Estimates, from a fitted model

ML-estimated fundamental gap [electron-volts]:
Ca2SnSe4 | 1.67
Ba3P3O10F | 7.24
LiY0.95Sc0.05O2 | 6.13
Ca10Si16B6O51 | 7.82
Bi0.09Sb1.91Te3 | 0.23
RbZr0.04Nb0.96N2 | 2.16
Ga1.75Cu0.25Se2.6 | 1.91
BiSCl0.02F0.98 | 1.75
Sn5Cu2BaSe6S2 | 1.02
In0.81Al1.19HgS4 | 2.81
Mg0.3Mn0.7SiN2 | 3.72
Gd4ErAg3S9 | 2.17
C2/m Bi2O(SeO4)2 | 3.54
Eu2HoTa0.9Nb0.1O6 | 1.95
BaY2O4 | 5.22
Al4GePb4S12 | 2.43
La3GeBr5 | 1.04
K0.03Rb0.97F | 10.05
CsPbI1.39Br1.61 | 2.15
Ca1.92Fe0.08ZrO4 | 3.99
Pb2KBr5 | 3.47
Ta2Cu3O8 | 2.53
AgZn3InS5 | 2.53
CuBi2Te4 | 0.14
In0.93Te0.05As0.95Cd0.07 | 0.55
Tl2MnSiTe4 | 1.06
EuLa2Se4 | 1.44
Pb2As1.8Bi0.2S5 | 1.64
rhombohedral PbRb4Cl6 (#167) | 4.32
Mg3As1.8Sb0.2 | 1.55
Fe2Al2SrO7 | 2.82
PbTiMgLa2O7 | 3.34